Machine-learning estimates, not calculations

SrMg2N2(0001) (P-3m1) on a Cu2CdGeTe4(001) (I-42m) substrate by ML-estimated r2SCAN+rVV10 -> work of separation (WoS) 0.9 J/m2
AgGaSe2(101) (I-42d) on a Sr4As2O(110) (I4/mmm) substrate by ML-estimated r2SCAN+rVV10 -> work of separation (WoS) 1 J/m2
P6/mmm ScB2(10-11) on P-3m1 HfS2(0001) by ML-estimated r2SCAN+rVV10 (remark: this method failed a lab check: work of separation) -> work of separation (WoS) 0.8 J/m2
CdTe(111)A (F-43m) on an Al2O3(0001) (R-3c) substrate by ML-estimated r2SCAN+rVV10 -> work of separation (WoS) 0.7 J/m2
Pm-3n Nb3Au(100) on I4/mmm NbGa3(101) by ML-estimated r2SCAN+rVV10 -> work of separation (WoS) 4.1 J/m2
Pm-3m Cu3Au(111) on R-3 In6WO12(0001) by ML-estimated r2SCAN+rVV10 (remark: this method failed a lab check: work of separation) -> work of separation (WoS) 1.1 J/m2
La(111)–TaN(110) (rock salt type) interface by ML-estimated r2SCAN+rVV10 (remark: this method has passed no lab check, and failed one on pairs that react) -> interfacial cleavage energy 3.5 J/m2
P-3m1 SrMg2Sb2(0001) on R3m MoS2(0001) by ML-estimated r2SCAN+rVV10 -> work of separation (WoS) 0.4 J/m2
Pm-3m BaZrO3(100) on I-42d MgGeP2(001) by ML-estimated r2SCAN+rVV10 -> work of separation (WoS) 1.3 J/m2
Ni3N(10-11) (P6322) on a Mo3B2(201) (P4/mbm) substrate by ML-estimated r2SCAN+rVV10 -> work of separation (WoS) 4.6 J/m2
NiSi3P4(100) (I-42m) on a C(110) (Fd-3m) substrate by ML-estimated r2SCAN+rVV10 -> work of separation (WoS) 2.9 J/m2
HfH2(101) (I4/mmm) on a LuIr2(100) (Fd-3m) substrate by ML-estimated r2SCAN+rVV10 -> work of separation (WoS) 3 J/m2
Nb3Au(111) (Pm-3n) on a SrZn2P2(0001) (P-3m1) substrate by ML-estimated r2SCAN+rVV10 (remark: this method failed a lab check: work of separation) -> work of separation (WoS) 2.9 J/m2
CdS(10-10) (P63mc) on a ZnF2(110) (P42/mnm) substrate by ML-estimated r2SCAN+rVV10 -> work of separation (WoS) 0.9 J/m2
CaGeN2(001) (I-42d) on a LaFeO3(100) (Pnma) substrate by ML-estimated r2SCAN+rVV10 -> work of separation (WoS) 1.7 J/m2
Cu(100) (Fm-3m) on a K2Pt(110) (Fm-3m) substrate by ML-estimated r2SCAN+rVV10 (remark: this method failed a lab check: work of separation) -> work of separation (WoS) 1.5 J/m2
InBi(001) (P4/nmm) on a Hf3Ge(100) (P42/n) substrate by ML-estimated r2SCAN+rVV10 -> work of separation (WoS) 2 J/m2
CaAg(111) (Cmcm) on a Ge(110) (Fd-3m) substrate by ML-estimated r2SCAN+rVV10 (remark: this method failed a lab check: work of separation) -> work of separation (WoS) 1.9 J/m2
Ru5Si3(010) (Pbam) on a Co2B(101) (I4/mcm) substrate by ML-estimated r2SCAN+rVV10 -> work of separation (WoS) 4.2 J/m2
MoC(10-10) (P-6m2) on a PtGeSe(010) (Pca21) substrate by ML-estimated r2SCAN+rVV10 (remark: this method failed a lab check: work of separation) -> work of separation (WoS) 1.4 J/m2
Fm-3m Rh(111) on Fm-3m K2Te(111) by ML-estimated r2SCAN+rVV10 (remark: this method failed a lab check: work of separation) -> work of separation (WoS) 1.1 J/m2
Ni3Si(111) (Pm-3m) on a ZnPdF6(0001) (R-3) substrate by ML-estimated r2SCAN+rVV10 (remark: this method failed a lab check: work of separation) -> work of separation (WoS) 2.7 J/m2
BaAg5(11-21) (P6/mmm) on a LaMg3(100) (Fm-3m) substrate by ML-estimated r2SCAN+rVV10 -> work of separation (WoS) 1.7 J/m2
ZrNi3(10-11) (P63/mmc) on a SrP(10-10) (P-62m) substrate by ML-estimated r2SCAN+rVV10 (remark: this method failed a lab check: work of separation) -> work of separation (WoS) 2.7 J/m2
PtCoO2(01-12) (R-3m) on a PrH2(110) (Fm-3m) substrate by ML-estimated r2SCAN+rVV10 -> work of separation (WoS) 2.3 J/m2
Ce(001) on ZrO2(−111) (baddeleyite structure) by ML-estimated r2SCAN+rVV10 (remark: this method failed a lab check: a work of adhesion's change between two substrates) -> interfacial cleavage energy 1.7 J/m2
BaAgP(10-10) (P63/mmc) on a ZnTe(100) (F-43m) substrate by ML-estimated r2SCAN+rVV10 -> work of separation (WoS) 1 J/m2
MgO2H2(0001) (P-3m1) on a Ge2ON2(110) (Cmc21) substrate by ML-estimated r2SCAN+rVV10 -> work of separation (WoS) 0.9 J/m2
Ni3C(01-12) (R-3c) on a Cu(100) (Fm-3m) substrate by ML-estimated r2SCAN+rVV10 -> work of separation (WoS) 3.9 J/m2
PtIn2(111) (Fm-3m) on an Al(110) (Fm-3m) substrate by ML-estimated r2SCAN+rVV10 -> work of separation (WoS) 1.9 J/m2
FeNi3(110) (Pm-3m) on an Au(100) (Fm-3m) substrate by ML-estimated r2SCAN+rVV10 -> work of separation (WoS) 3.4 J/m2
Fm-3m BaO(100) on Pbam Bi2Al4O9(001) by ML-estimated r2SCAN+rVV10 -> work of separation (WoS) 0.8 J/m2